Approximate values from a learned model (not calculations):

Q: What does ML-r²SCAN give for BaAg<sub>3</sub>Y<sub>4</sub> intermetallic (P4/mmm)?
A: The cohesive energy including spin-orbit coupling is 3.6 eV/atom.

Task: estimate the ML-r²SCAN result for Sr<sub>6</sub>Cd<sub>5</sub>Sb (strontium cadmium antimonide) (Cmmm).
Answer: cohesive energy including spin-orbit coupling 2.0 eV/atom

Q: What does ML-r2SCAN+rVV10 give for NbIn2GaBiTe9 (P2)?
A: The cohesive energy including spin-orbit coupling is 3.0 eV/atom.

Task: estimate the ML-r2SCAN+rVV10 result for CaCdIn3Se5 (Cm).
Answer: cohesive energy including spin-orbit coupling 3.3 eV/atom

Q: What does ML-r²SCAN give for Nb3Ge21PtRh7 (Ibam)?
A: The cohesive energy including spin-orbit coupling is 4.7 eV/atom.

Q: What does ML-r²SCAN give for Sc<sub>2</sub>Ni<sub>3</sub>Au<sub>4</sub> intermetallic (C2/m)?
A: The cohesive energy including spin-orbit coupling is 4.5 eV/atom.

Task: estimate the ML-r²SCAN result for ordered Hf<sub>0.5</sub>Ti<sub>1.5</sub>Cu (Cmcm).
Answer: cohesive energy including spin-orbit coupling 4.7 eV/atom

Q: What does ML-r2SCAN+rVV10 give for Ca<sub>3</sub>Cu<sub>4</sub>Se<sub>2</sub> (calcium copper selenide) (C2/m)?
A: The cohesive energy including spin-orbit coupling is 4.0 eV/atom.

Task: estimate the ML-r²SCAN result for Sc<sub>5</sub>PtCu<sub>2</sub> intermetallic (Pbam).
Answer: cohesive energy including spin-orbit coupling 4.6 eV/atom

Q: What does ML-r²SCAN give for Li<sub>4</sub>CuBi<sub>3</sub>Se<sub>4</sub>S<sub>3</sub> (R3m)?
A: The cohesive energy including spin-orbit coupling is 3.0 eV/atom.

Q: What does ML-r²SCAN give for CaYClO6 (P-31c, #163)?
A: The cohesive energy including spin-orbit coupling is 4.6 eV/atom.

Q: What does ML-r²SCAN give for Ta<sub>6</sub>CoIr<sub>5</sub> intermetallic (C2/m)?
A: The cohesive energy including spin-orbit coupling is 7.4 eV/atom.

Task: estimate the ML-r²SCAN result for Tl<sub>2</sub>Ni<sub>2</sub>PtS<sub>4</sub> (thallium nickel platinum sulfide) (Fmmm).
Answer: cohesive energy including spin-orbit coupling 3.7 eV/atom

Q: What does ML-r²SCAN give for Ta4CN3 (Pm-3m)?
A: The cohesive energy including spin-orbit coupling is 7.3 eV/atom.

Q: What does ML-r²SCAN give for BiZn<sub>2</sub>O<sub>4</sub> (bismuth zinc oxide) (I4<sub>1</sub>/a)?
A: The cohesive energy including spin-orbit coupling is 3.5 eV/atom.

Q: What does ML-r2SCAN+rVV10 give for RbKMg<sub>2</sub>Bi<sub>2</sub> intermetallic (P4mm)?
A: The cohesive energy including spin-orbit coupling is 2.1 eV/atom.

Q: What does ML-r²SCAN give for O<sub>3</sub>Co<sub>2</sub>Ag<sub>2</sub>As<sub>4</sub> (Pm)?
A: The cohesive energy including spin-orbit coupling is 3.7 eV/atom.

Task: estimate the ML-r²SCAN result for Sr2PdAuGe2 (P-6m2).
Answer: cohesive energy including spin-orbit coupling 3.9 eV/atom

Q: What does ML-r²SCAN give for Sc2CoAg (P4/mmm)?
A: The cohesive energy including spin-orbit coupling is 4.2 eV/atom.

Q: What does ML-r2SCAN+rVV10 give for Sc<sub>5</sub>SeTe<sub>5</sub> (C2/m)?
A: The cohesive energy including spin-orbit coupling is 4.6 eV/atom.

Task: estimate the ML-r²SCAN result for Sc<sub>8</sub>PTe<sub>3</sub>Se<sub>3</sub> (R-3m).
Answer: cohesive energy including spin-orbit coupling 4.7 eV/atom

Q: What does ML-r²SCAN give for TlMg(SO4)Cl (P21/c)?
A: The cohesive energy including spin-orbit coupling is 4.2 eV/atom.

Task: estimate the ML-r²SCAN result for LiMgIrSn intermetallic (F-43m).
Answer: cohesive energy including spin-orbit coupling 3.6 eV/atom

Q: What does ML-r²SCAN give for TiRhAl<sub>2</sub> intermetallic (Cmcm)?
A: The cohesive energy including spin-orbit coupling is 5.0 eV/atom.

Q: What does ML-r²SCAN give for Ra<sub>4</sub>Sc<sub>4</sub>Al<sub>2</sub>Bi<sub>2</sub>O<sub>13</sub> (C2/m)?
A: The cohesive energy including spin-orbit coupling is 5.9 eV/atom.

Q: What does ML-r²SCAN give for Ta<sub>2</sub>MoFe<sub>6</sub> intermetallic (P6<sub>3</sub>/mmc)?
A: The cohesive energy including spin-orbit coupling is 5.4 eV/atom.

Q: What does ML-r2SCAN+rVV10 give for Ba<sub>2</sub>LaMgBi<sub>2</sub>Au<sub>4</sub> (P2<sub>1</sub>/m)?
A: The cohesive energy including spin-orbit coupling is 3.8 eV/atom.

Q: What does ML-r²SCAN give for Sc4Pd2SiAu (R-3m)?
A: The cohesive energy including spin-orbit coupling is 4.9 eV/atom.

Q: What does ML-r2SCAN+rVV10 give for Rb<sub>2</sub>LiAsI<sub>6</sub> (Fm-3m)?
A: The cohesive energy including spin-orbit coupling is 2.4 eV/atom.

Task: estimate the ML-r²SCAN result for LaY<sub>2</sub>Mg<sub>14</sub>Rh<sub>3</sub> intermetallic (P2<sub>1</sub>/c).
Answer: cohesive energy including spin-orbit coupling 2.8 eV/atom

Q: What does ML-r²SCAN give for Ta<sub>3</sub>Ti<sub>5</sub>Nb<sub>2</sub>Rh<sub>5</sub>C<sub>5</sub> (P4/mmm)?
A: The cohesive energy including spin-orbit coupling is 6.9 eV/atom.

Q: What does ML-r²SCAN give for ScNbMnAl<sub>3</sub> intermetallic (P6<sub>3</sub>mc)?
A: The cohesive energy including spin-orbit coupling is 4.5 eV/atom.